At the ML-r²SCAN level, YGa2 on AlGaSb2(001) shows an interface energy of 0.39 J/m².